Surrogate-model predictions

[surrogate r2SCAN+rVV10] film of hexagonal Ru(10-11) on orthorhombic Si2N2O(100) (remark: this method failed a lab check: work of separation): work of separation = 2.78 J/m^2
[surrogate r2SCAN+rVV10] film of tetragonal Ni2B(101) on cubic YSe(100): work of separation = 2.54 J/m^2
[surrogate r2SCAN+rVV10] film of C15 LuIr2(110) on hexagonal Tm(10-10): work of separation = 4.33 J/m^2
[surrogate r2SCAN+rVV10] film of AuCu3-type TmIn3(110) on rhombohedral GaBO3(10-11) (remark: this method failed a lab check: work of separation): work of separation = 1.83 J/m^2
[surrogate r2SCAN+rVV10] film of hcp Os(10-11) on α-CdP2(100) (remark: this method failed a lab check: work of separation): work of separation = 2.71 J/m^2
[surrogate r2SCAN+rVV10] film of tetragonal Zr2Si(101) on orthorhombic Pt2Ge3(100): work of separation = 3.75 J/m^2
[surrogate r2SCAN+rVV10] I4/mmm Ba2ZnN2(101) on Fm-3m ThO2(111): work of separation = 0.36 J/m^2
[surrogate r2SCAN+rVV10] film of tetragonal AgGaSe2(101) on tetragonal KGa3(112): work of separation = 0.83 J/m^2